Output of a DFT surrogate

Te2Mo4IrW2O24 [P-1, #2] was studied in ML-r2SCAN, where its Tr(κ_L)/3 of the isotopically pure material at room temperature (BTE, r2SCAN functional) equals 2.85 W/(m·K).